Estimates for ideal, clean interfaces

| compound | theory | remark | ideal work of separation [J m⁻²] |
|---|---|---|---|
| film of monoclinic MoO$_2$(10$\bar{1}$) on TiAl$_3$(101) | surrogate r²SCAN+rVV10 | - | 3.57 |
| P4/mmm TiAl(001) on Fm-3m Ag(110) | surrogate r²SCAN+rVV10 | - | 3.15 |
| film of Ni$_3$N(10$\bar{1}$1) on NbSe$_2$(0001) | surrogate r²SCAN+rVV10 | - | 2.25 |
| film of Hf(0001) on BaGeO$_3$(001) | surrogate r²SCAN+rVV10 | this method failed a lab check: work of separation | 1.5 |